At the ML-r2SCAN+rVV10 level, the (010) surface of Rb4Mg6AlGaTe13 (Cm) shows an ionization potential of 4.69 eV.